# Output of a DFT surrogate for materials that may not exist (not simulated directly)

ML-r²SCAN run on HfSrAu2 (Pmmn) finished: reflectance at 450 nm = 41.0 %
ML-r²SCAN run on LaNiAl4 (Cmcm) finished: reflectance at 450 nm = 57.6 %
ML-r²SCAN run on Ti6HfAs2 (P-62m) finished: reflectance at 450 nm = 48.4 %
ML-r²SCAN run on Ca6InGaAu (R3) finished: reflectance at 450 nm = 57.1 %
ML-r²SCAN run on Ca11In2Ga5HgGe2 (P4mm) finished: reflectance at 450 nm = 51.0 %
ML-r²SCAN run on YMg4Co (Pmma) finished: reflectance at 450 nm = 62.7 %
ML-r²SCAN run on Sc2MgGe4Ga (P4/mmm) finished: reflectance at 450 nm = 62.9 %
ML-r²SCAN run on Y3ScGe16Pt4 (Pnma) finished: reflectance at 450 nm = 54.9 %
ML-r²SCAN run on La2PtHgC (P4/mmm) finished: reflectance at 450 nm = 44.6 %
ML-r²SCAN run on Ca2ZrTiAs4 (P2/m) finished: reflectance at 450 nm = 33.7 %
ML-r²SCAN run on GaCu2GeAu5 (Cmc21) finished: reflectance at 450 nm = 62.0 %
ML-r²SCAN run on MgZr2Pd9 (P4/mmm) finished: reflectance at 450 nm = 62.1 %
ML-r²SCAN run on TiVNbGa (F-43m) finished: reflectance at 450 nm = 54.0 %
ML-r²SCAN run on La2Ru2Hf (C2/c) finished: reflectance at 450 nm = 54.7 %
ML-r2SCAN+rVV10 run on Lu5Te5S2 (C2/m) finished: reflectance at 450 nm = 33.6 %
ML-r²SCAN run on Sr2Ir5B4 (Fmmm) finished: reflectance at 450 nm = 43.1 %